Learned estimates of DFT results (not first-principles results).

With ML-r2SCAN+rVV10 with HSE06 band edges, we obtain for a substitutional Ba impurity at the K site in cubic CsK2Sb (in the growth environment that most promotes this defect) (remark: further charges may be stable) a formation energy with Fermi level in mid gap of 0.17 eV.
Calculations on interstitial Ba in BaCaO2 (Pnma) (in the growth that favours it most) with ML-r2SCAN with HSE06 band edges (remark: further charges may be stable) yield a formation energy with Fermi level in mid gap of 4.21 eV.
With ML-r2SCAN with HSE06 band edges, we obtain for Cu vacancy in Cu2Al2SeS3 (C2) (in the growth that favours it most) (remark: further charges may be stable) a formation energy with Fermi level in mid gap of -0.41 eV.
With an ML model of the study of a defect (r2SCAN+rVV10, against HSE06's band edges), we obtain for a substitutional Be impurity at the B site in AgBS2 (#122) (remark: further charges may be stable) a defect's formation energy in mid-gap, under the growth that favours it of -0.38 eV.
Calculations on a substitutional Er impurity at the Ho site in CsHoZnTe3 (#63) (in the growth environment that most promotes this defect) with ML-r2SCAN+rVV10 with HSE06 band edges (remark: further charges may be stable) yield a formation energy with Fermi level in mid gap of -0.06 eV.
With ML-r2SCAN with HSE06 band edges, we obtain for an interstitial H atom in Sr6Y2Ga4O15 (#5) (in the growth environment that most promotes this defect) (remark: further charges may be stable) a formation energy with Fermi level in mid gap of 0.40 eV.
Calculations on the Co self-interstitial in Sc4AlCo3O8 (#8) (in the growth environment that most promotes this defect) with ML-r2SCAN+rVV10 with HSE06 band edges (remark: further charges may be stable) yield a formation energy with Fermi level in mid gap of 2.16 eV.
With ML-r2SCAN+rVV10 with HSE06 band edges, we obtain for Te vacancy in Ag2ZnSnTeSe3 (Cm) (in the growth that favours it most) (remark: further charges may be stable) a formation energy with Fermi level in mid gap of 1.43 eV.
With an ML model of the study of a defect (r2SCAN, against HSE06's band edges), we obtain for In on Mg's site in MgF2 (Pa-3) (remark: further charges may be stable) a defect's formation energy in mid-gap, under the growth that favours it of 0.02 eV.
With an ML model of the study of a defect (r2SCAN+rVV10, against HSE06's band edges, with one trapped carrier's self-interaction removed), we obtain for an interstitial Na atom in Ta2W2O11 (#166) (remark: further charges may be stable) a defect's formation energy in mid-gap, under the growth that favours it of -1.05 eV.
With ML-r2SCAN with HSE06 band edges, we obtain for a substitutional Ge impurity at the As site in icosahedral boron arsenide (B6As) (in the growth environment that most promotes this defect) (remark: further charges may be stable) a formation energy with Fermi level in mid gap of 0.18 eV.
Calculations on a Cu-site vacancy in LiCuAl2S4 (#31) (in the growth environment that most promotes this defect) with ML-r2SCAN with HSE06 band edges (remark: further charges may be stable) yield a formation energy with Fermi level in mid gap of -0.48 eV.